# Neural-network predictions for materials that may not exist

Compound  Space group  Theory  Smallest intraband plasma frequency [eV]
Nb4V6Co3Ni2W2  C2/m  ML-r2SCAN  1.9